Rough figures, taken from calculations and perturbed at random.

For reference, the approximate DFT (r2SCAN) binding energy of the complex (Ge_C× + Si_C× -> (Ge_C–Si_C)×, energy released on pairing) for a nearest-neighbor Ge_C–Si_C pair in carbon (C) (#227) is -2.60 eV.
With exchange and correlation described by approximate r2SCAN+rVV10 with HSE06 band edges, the valence band lineup (ZrSSe measured from HfSSe) for 1L-HfSSe/1L-ZrSSe (remark: this method failed a lab check: barrier for holes) is about -0.02 eV.
For Ga on Zn's site next to Si on Zn's site in wurtzite ZnO (P63mc), we find the approximate PBE0 binding energy of the complex (Ga_Zn• + Si_Zn•• -> (Ga_Zn–Si_Zn)•••, energy released on pairing) to be about -1.1 eV.
Within the approximate hybrid DFT (HSE06) approximation, the E_CBM - E(0/-1) for a nearest-neighbor Ga_Zr–Nb_Zr pair in monoclinic zirconium dioxide (#14) takes the value 1.5 eV.
Using approximate r2SCAN with HSE06 band edges, we find that the p-type SBH for 3C-SiC (110) with a PtIn₂ overlayer (remark: this method failed its lab check) is 1.4 eV.
The approximate hybrid DFT (HSE06) result for the migration energy (E_m) parallel to [0 1 0] of H diffusing interstitially in θ-aluminum oxide (#12, charge state +1) is 0.4 eV.
Turning to Si-site B at the junction of amorphous Ti₀.₅₀Si₀.₅₀ with Si (sample no. 26, layer 2, site no. 2, local environment: 1 Ti, 4 Si), the approximate r2SCAN (VASP, relaxed) dopant segregation energy referenced to the bulk amounts to -0.77 eV.
